compound & functional & remark & reversible work of separation per unit interface area [J/m^2] \\
\hline
2L-Hf$_5$P$_2$Te$_4$ & ML-r2SCAN+rVV10 & this method failed a lab check & 0.379 \\
2L-Ru$_2$SeTe$_4$ & ML-r2SCAN+rVV10 & this method failed a lab check & 0.517 \\
2L-GeAsSe & ML-r2SCAN+rVV10 & this method failed a lab check & 0.272 \\
bilayer PdSe & ML-r2SCAN+rVV10 & this method failed a lab check & 0.573 \\